Surrogate-model predictions for real and hypothetical materials (not first-principles results).

With ML-r2SCAN+U, we obtain for LiCrTe₂O₈ (space group C2/c, #15) a B0 of 120 GPa.

With ML-r2SCAN, we obtain for Ti₂Si₃GeO₁₂ (space group P3̄m1, #164) a B0 of 189 GPa.